Within ML-r2SCAN meta-GGA, AsMgO6V (P-1, no. 2) is found to have a directionally averaged lattice thermal conductivity κl at 300 K for a monoisotopic composition (Peierls–Boltzmann equation, r2SCAN) of 6 W/m·K. Within ML-r2SCAN+rVV10, monolayer SnSe2 on Sb(0001) is found to have an energy per unit area to separate the interface into unrelaxed slabs of 0.3 J/m². Within ML-r2SCAN meta-GGA, a dilute Ag dopant in fcc copper is found to have an enthalpy of dissolution of the solute from its elemental form of 0.6 eV. The (101) surface of BaRh2Sb2 (I4/mmm) was studied in ML-r2SCAN meta-GGA, where its surface energy σ equals 0.7 J/m². Within ML-GGA-PBEsol, the (100) surface of Ni6CdZnB4 (C2/m) is found to have a surface energy σ of 1.6 J/m². amorphous Si0.62Al0.24Ti0.14O1.88 was studied in an ML model of a learned potential, where its ρ equals 2.4 g/cm3. The (10-10) surface of YAgSn (P63mc) was studied in ML-r2SCAN meta-GGA, where its surface energy σ equals 1.4 J/m². Within ML-r2SCAN meta-GGA, gallium vanadate (Cc, no. 9) is found to have a low-frequency dielectric constant of 5.4.